Estimates from a network trained on simulations (not simulated directly):

We ran ML-r²SCAN+rVV10 on R-3c LaCuO3(01-12) on R-3c LaCuO3(11-20) (remark: this method failed a lab check) and found that its work of separation is 3.21 J/m².
We ran ML-r²SCAN+rVV10 on CaCl₂Fr₂I₂ (P-3m1) and found that its hole mass is 2.71 m_e.
When the (001) surface of NaRaBS3 (P21/c) is calculated with ML-r²SCAN+rVV10, the ionization energy is 4.66 eV.
We ran ML-HSE06 on Ga₄GeMgO₁₅Si₃ (P2₁/m) and found that its formation energy is -2.35 eV/atom.
When As₂STe₂ (C2/c) is calculated with ML-r²SCAN and r²SCAN+rVV10, the static dielectric constant is 25.3.
We ran ML-HSE06+SOC on the interface of Sn with In₀.₀₆₂₅Ga₀.₉₃₇₅P₀.₆₈₇₅Sb₀.₃₁₂₅ grown on Si₀.₂₅Ge₀.₇₅(001) (remark: this method failed a lab check) and found that its hole barrier from the first layer into the second is 0.40 eV.
We ran ML-r²SCAN on the Zr₂Pd/H-terminated diamond(111) interface and found that its interface energy is 0.58 J/m².
When LaPt₂Zn₅ (Immm) is calculated with ML-r²SCAN, the estimated band gap is 0.00 eV.
When Hf2PdSn (I4/mmm) is calculated with ML-r²SCAN, the plasma frequency is 4.40 eV.
We ran ML-HSE06 with spin-orbit coupling where it matters, averaged at 300 K, over all directions on Ba3PbZrS6 (P21/c) (carriers: holes) and found that its mean hole mass in HSE06 is 0.95 mₑ.
We ran ML-r²SCAN+rVV10 on AsTeCl (R3m) and found that its formation energy is -0.39 eV/atom.
We ran ML-r²SCAN+U on K₄Mo₃O₂₀W₃ (P2₁/m) and found that its hole mass is 10.7 m_e.